Output of a DFT surrogate for known or invented materials (not simulated directly)

We ran ML-r2SCAN on SnGeSe in P21 and found that its electronic contribution to the dielectric constant from r2SCAN is 15. We ran ML-r2SCAN on the (112) surface of ZrSe in I41md and found that its specific surface energy is 1.4 J m⁻². When LaBi3Se6 in P21/m is calculated with ML-HSE06, the estimated bandgap energy is 1.5 eV. We ran ML-r2SCAN on CeP2 in P21/c and found that its average linear thermal expansion coefficient at 300 K is 10 ppm/°C.